Estimated by a model fitted to DFT

Within ML-estimated HSE06, As occupying one O site directly beside substitutional Zr on the Hf site in HfO2 (Pca21) is found to have an energy lowering upon pairing, As_O(-1) + Zr_Hf(0) → As_O–Zr_Hf(-1) of 0.07 eV.

Within ML-HSE06, a complex of interstitial Fe and an extra, interstitial H atom in α-Al2O3 is found to have a binding energy (positive if they attract) (Fe_i(+1) + H_i(+1) → Fe_i–H_i(+2)) of -0.16 eV.

Within ML-estimated HSE06, the Al_B-Ti_B complex in h-BN (P63/mmc) is found to have a complex binding energy, Al_B(-1) + Ti_B(-1) → Al_B–Ti_B(-2) of 0.57 eV.

Within ML-predicted HSE06, Sc on Zr's site next to interstitial C in monoclinic ZrO2 (P21/c) is found to have a fixed-charge binding energy (q = -1) of 0.34 eV.

A complex of Ti substituting for Al and a Fe_i interstitial in wurtzite AlN (P63mc) was studied in ML-HSE06, where its complex binding energy, Ti_Al(+1) + Fe_i(+1) → Ti_Al–Fe_i(+2) equals -0.45 eV.

The As_Si-Na_i complex in silicon was studied in ML-predicted HSE06, where its binding energy for E_F pinned at mid-gap equals -0.46 eV.

Within ML-predicted HSE06, Cd on Zn's site next to Cl on S's site in zinc-blende ZnS (F-43m) is found to have a binding energy associated with Cd_Zn(0) + Cl_S(+1) → Cd_Zn–Cl_S(+1) of 0.16 eV.

Within ML-HSE06, Y in place of one Hf atom beside substitutional Ta on the Zr sublattice in Hf0.5Zr0.5O2 in hafnia's polar orthorhombic form, with Hf and Zr in alternate (001) planes is found to have a binding energy, neutral complex from neutral partners of 4.35 eV.

C at an interstitial site as a nearest neighbour of a single Li atom replacing Si in β-Si3N4 was studied in ML-HSE06, where its binding energy (positive if they attract) (between neutral defects) equals 5.34 eV.

Within ML-HSE06, C on P's site next to Ga on P's site in zinc-blende InP is found to have a binding energy at E_F = the conduction band's bottom of -0.3 eV.

Within ML-predicted HSE06, Na substituting for Ce in the first coordination shell of an interstitial Be atom in cubic CeO2 is found to have a stabilization energy of the pair in Na_Ce(-3) + Be_i(+2) → Na_Ce–Be_i(-1) of 1.78 eV.

Within ML-HSE06, one Na atom in place of a host Ti atom in the first coordination shell of one Fe atom in an interstitial position in tetragonal SrTiO3 is found to have a binding energy (positive if they attract) (Na_Ti(-3) + Fe_i(+3) → Na_Ti–Fe_i(0)) of 0.9 eV.